| crystal | space group | method | free-carrier plasma frequency [eV] |
|---|---|---|---|
| ThCu2 | P6/mmm, no. 191 | ML-r2SCAN meta-GGA | 4.8 |
| La5Ir3In2 | I213, no. 199 | ML-r2SCAN meta-GGA | 1.8 |
| CrW2N4S2 | R3m | ML-r²SCAN+rVV10 | 1.1 |
| Ag4ZnGa | Cmmm, no. 65 | ML-r2SCAN meta-GGA | 8.2 |
| Ba11Ga2Si6Au5 | Cmcm, no. 63 | ML-r2SCAN meta-GGA | 1.4 |
| Y3HfNb3In3Si6Pd3 | I-4m2 | ML-r2SCAN meta-GGA | 2.3 |
| Y3Pt5Si | Imma, no. 74 | ML-r2SCAN meta-GGA | 3.1 |
| TmCr4Ge2 | P42/mnm, no. 136 | ML-r2SCAN meta-GGA | 2.0 |
| Mn7Cd3InRu3 | Amm2 | ML-r2SCAN meta-GGA | 2.6 |
| BaScZn2Ga2 | P-3m1, no. 164 | ML-r2SCAN meta-GGA | 3.3 |
| Cu2Mg2Zn | Cmc21, no. 36 | ML-r2SCAN meta-GGA | 6.5 |
| Sc5Mn5Fe2Mo12 | Immm, no. 71 | ML-r2SCAN meta-GGA | 2.3 |